Crystal	Space group	Functional	Unscreened plasma energy of free electrons [eV]
Yb<sub>3</sub>Ga<sub>2</sub>Pd<sub>2</sub>	C2/m, #12	ML-DFT-r2SCAN	2.82
PdSb	Fm-3m	ML-DFT-r2SCAN	8.51
La<sub>6</sub>Zn<sub>5</sub>C	Cmmm, #65	ML-DFT-r2SCAN	2.74
Sr<sub>3</sub>Ca<sub>5</sub>	P-1, #2	ML-DFT-r2SCAN	2.67
Ca<sub>2</sub>Pd<sub>6</sub>ZnSi	R-3m, #166	ML-DFT-r2SCAN	3.34
Zr4IrSc	P4/mcc	ML-DFT-r2SCAN	2.46
Sc<sub>8</sub>As<sub>3</sub>Se<sub>5</sub>	R-3m, #166	ML-DFT-r2SCAN	4.21
ZrZn<sub>5</sub>	P6/mmm, #191	ML-DFT-r2SCAN	4.54
Ba2CoAu2	C2/m	ML-DFT-r2SCAN	2.19
TiTaV2Ga2	P4mm	ML-DFT-r2SCAN	3.18
Y<sub>7</sub>TiCo<sub>8</sub>Si<sub>4</sub>	Pmmn, #59	ML-DFT-r2SCAN	1.82
Mg<sub>7</sub>Pd<sub>2</sub>Ga	P3m1, #156	ML-DFT-r2SCAN	5.45
LaCd<sub>3</sub>	Fm-3m, #225	ML-DFT-r2SCAN	5.18
BaZnIn<sub>4</sub>	Cmcm, #63	ML-DFT-r2SCAN	4.60
Ca2IrO4	I4/mmm	ML-r2SCAN+U	2.82
Sr4Zn2Ga16Au9	C2	ML-DFT-r2SCAN	4.16
Hf<sub>4</sub>Te<sub>3</sub>Zn	R3m, #160	ML-DFT-r2SCAN	1.63
Lu<sub>8</sub>Y<sub>2</sub>Ru	C2/m, #12	ML-DFT-r2SCAN	1.98
MgPdHg<sub>2</sub>	Fm-3m, #225	ML-DFT-r2SCAN	7.68
Sc<sub>2</sub>CuAs	Fm-3m, #225	ML-DFT-r2SCAN	3.53
HfPt<sub>5</sub>Ag<sub>4</sub>	P4/mmm, #123	ML-DFT-r2SCAN	5.67
Zr<sub>14</sub>NiSn	P-6m2, #187	ML-DFT-r2SCAN	2.14
ScAgSn<sub>5</sub>	P-3, #147	ML-DFT-r2SCAN	4.77
Sr3InSb2O9	P-3m1	ML-DFT-r2SCAN	2.69
Pu<sub>2</sub>Au<sub>2</sub>Sn	P2/m, #10	ML-DFT-r2SCAN	2.11
ZnCu2Ga8	C2/m	ML-DFT-r2SCAN	6.48
LaIn4Al3	P4/mmm	ML-DFT-r2SCAN	4.97
ScCu<sub>5</sub>Be<sub>2</sub>	P4/mmm, #123	ML-DFT-r2SCAN	5.89
Ru<sub>2</sub>RhPd	P4/mmm, #123	ML-DFT-r2SCAN	7.54
Y<sub>2</sub>Pd<sub>3</sub>Ag	P6<sub>3</sub>/mmc, #194	ML-DFT-r2SCAN	3.50
Ti<sub>2</sub>As	I4/mmm, #139	ML-DFT-r2SCAN	3.39
MoNi	P2/c, #13	ML-DFT-r2SCAN	4.87